README: all listed values are machine-learned estimates of what the stated method would give and should not be cited as calculations or measurements. Some random noise has been added.

For a vacancy whose nearest neighbours include two Ga and one Se in Ge (Fd-3m), estimated HSE06 gives the cluster binding energy (isolated neutral vacancy and dopants minus the neutral cluster) as 3.1 eV.
The short answer is that the estimated r2SCAN best-site segregation energy for the RhSn2/Si(111) interface with one Nb atom in an interstitial position (remark: an idealized interface) is about -1.71 eV.
The complex binding energy (sum of the two neutral formation energies minus that of the neutral pair) obtained with estimated HSE06 for Ru substituting for Si and substitutional Zn on the Ge site on neighbouring sites in SiGe is 0.2 eV.
For the Ag interstitial at the junction of Pt3Si and SiGe(110) (remark: an idealized interface), estimated r2SCAN gives the interface segregation energy as -3.13 eV.
Turning to the H_i defect in the interfacial region of ZrMo2/Si(001) (remark: an idealized interface), the estimated r2SCAN segregation energy (energy change on moving the dopant from inside the semiconductor to its most stable interface site) amounts to about -1.2 eV.
The estimated r2SCAN+rVV10 prediction for the interfacial work of separation (both surfaces relaxed, impurity retained by the one that binds it more strongly) of a layer of Rh(111) on a substrate of delafossite-type PtCoO2(11-20) with 1/2 ML of S sandwiched between them (remark: this method has passed no lab check, and failed one on pairs that react) is 1.25 J/m2.
Result for a defect pair in cubic BN with the Cr interstitial next to the Cd_B substitutional defect, estimated HSE06 level, neutral complex binding energy: 4.37 eV.
According to estimated HSE06, the binding energy of the added interstitial for the Fe_i defect held at a monovacancy with one Be substituted in its first shell in germanium (remark: all defects neutral) equals 3.29 eV.
Next is Sn(100) in contact with ζ-Fe2N-type W2C(111) across an interface containing 3.1e14 atoms/cm² of S (remark: not checked against measurements), where estimated r2SCAN puts the relaxed interfacial work of separation at 1.0 J/m².
Result for a pair of adjacent defects in zinc-blende InP comprising one S atom in place of a host P atom and the Mn interstitial, estimated HSE06 level, pair binding energy (neutral charge states, negative if unbound): 0.6 eV.
For the 1NN complex of the S interstitial with substitutional In on the Al site in α-Al2O3 (remark: all defects neutral), estimated HSE06 gives the pair binding energy as 1.3 eV.
Entry for an extra Fe atom between lattice sites paired with the Al_Ge substitutional defect at nearest-neighbour distance in germanium: estimated HSE06 complex binding energy (sum of the two neutral formation energies minus that of the neutral pair) = about 0.8 eV.
Estimated HSE06 | W substituting for Ge next to Zr at an interstitial site in germanium | association energy (energy released on pairing, with all species neutral) | 1.99 eV
For a system consisting of the first-neighbour pair formed by a single B atom replacing Si and B on the Si sublattice in SiGe (F-43m), the estimated HSE06 defect binding energy (pair and separate parts all uncharged, positive means bound) is -0.1 eV.
The estimated r2SCAN value of the segregation energy (minimum dopant energy over interface sites minus its energy within the semiconductor) for the Ti interstitial at the interface that Si(001) forms with Zr5Ge3 (remark: an idealized interface) is -2.9 eV.
The estimated r2SCAN prediction for the work of adhesion (energy per area to part the interface into relaxed surfaces, leaving the impurity where the energy is lower) of the TiN(001)/B-type pentoxide-type Nb2O5(111) junction incorporating 1.3e15 atoms/cm² of O (remark: not checked against measurements) is 0.04 J/m2.
Here the defect-pair binding energy (all species neutral, positive for attraction) for the Hf interstitial with substitutional In on the Sc site as its nearest neighbour in Sc2O3 (Ia-3) is given by estimated HSE06 as 1.56 eV.
